Estimates from a network trained on simulations for known or invented materials:

We ran ML-HSE on a-Si0.38Ti0.37Al0.25O1.295N0.387 (remark: a learned potential made the glass) and found that its predicted bandgap with tail states is 3.20 eV.
We ran ML-r2SCAN on a learned potential's paths on migration of the Cs interstitial in Cs2GeSe3 in Cmc21, No. 36 (ion charge: 1, path: the easiest) and found that its migration energy ΔEm is 0.13 eV.
We ran ML-r2SCAN with HSE06's shift on amorphous 69PbO·25SiO2·6GeO2 (remark: a learned potential made the glass; this method failed a lab check) and found that its predicted Tauc gap energy ET is 3.29 eV.
When a neutral O vacancy in Sr3CaWO6 in R-3c (O-rich) is calculated with ML-r²SCAN, the formation energy E_f is 6.04 eV.